Output of a DFT surrogate (not first-principles results)

[ML-r2SCAN] orthorhombic La2AlGe3 (Imm2): absorptive part of the interband relative permittivity at 0.5 eV = 54
[ML-r2SCAN+rVV10] orthorhombic Y10CdSnBi9Sb3 (Pnma): absorptive part of the interband relative permittivity at 0.5 eV = 13.1
[ML-r2SCAN+rVV10] Cu2Se3 (Cmc21): absorptive part of the interband relative permittivity at 0.5 eV = 40.7
[ML-r2SCAN] Ba2CaAl14Ni3Ir2Pt2 (Cmm2): absorptive part of the interband relative permittivity at 0.5 eV = 70
[ML-r2SCAN] trigonal Ca2InSn (P-31m): absorptive part of the interband relative permittivity at 0.5 eV = 24.9
[ML-r2SCAN] Ti4PtAl5 (P4/m): absorptive part of the interband relative permittivity at 0.5 eV = 66
[ML-r2SCAN] rhombohedral LaTb6Sc2Zn3 (R3m): absorptive part of the interband relative permittivity at 0.5 eV = 67
[ML-r2SCAN] monoclinic PtPd3Si2 (C2/m): absorptive part of the interband relative permittivity at 0.5 eV = 52
[ML-r2SCAN] Mg4GaSiC2 (I-42m): absorptive part of the interband relative permittivity at 0.5 eV = 13.1
[ML-r2SCAN] tetragonal CaRu4P4 (P4/mmm): absorptive part of the interband relative permittivity at 0.5 eV = 35.7
[ML-r2SCAN] triclinic Y23ZnIr15Pd7 (P1): absorptive part of the interband relative permittivity at 0.5 eV = 78
[ML-r2SCAN] Pt2AuAl3 (P63/mmc): absorptive part of the interband relative permittivity at 0.5 eV = 43.6
[ML-r2SCAN] monoclinic PrIn2Bi2 (P21/m): absorptive part of the interband relative permittivity at 0.5 eV = 77
[ML-r2SCAN] tetragonal TiCo2Ni (P4/mmm): absorptive part of the interband relative permittivity at 0.5 eV = 22.1
[ML-r2SCAN] tetragonal RuPt3 (P4/nmm): absorptive part of the interband relative permittivity at 0.5 eV = 209
[ML-r2SCAN] triclinic La3Mg3Zr2Ru4C4 (P-1): absorptive part of the interband relative permittivity at 0.5 eV = 55
[ML-r2SCAN] orthorhombic NdNiGa (Pnma): absorptive part of the interband relative permittivity at 0.5 eV = 73
[ML-r2SCAN] Ba2Pd3PtZn4 (P-4m2): absorptive part of the interband relative permittivity at 0.5 eV = 59
[ML-r2SCAN] Mg3S2Ir3 (Immm): absorptive part of the interband relative permittivity at 0.5 eV = 22.1
[ML-r2SCAN] Ca2RhSi7 (P4mm): absorptive part of the interband relative permittivity at 0.5 eV = 59
[ML-r2SCAN] hexagonal Zr5PdSb3 (P63/mcm): absorptive part of the interband relative permittivity at 0.5 eV = 63
[ML-r2SCAN] tetragonal Ca2CdZn4Si3 (P-4m2): absorptive part of the interband relative permittivity at 0.5 eV = 14.1
[ML-r2SCAN] orthorhombic Ti5Fe6Ga (Cmmm): absorptive part of the interband relative permittivity at 0.5 eV = 16.0
[ML-r2SCAN] orthorhombic ordered Sr0.5Ca0.5Pd (Amm2): absorptive part of the interband relative permittivity at 0.5 eV = 48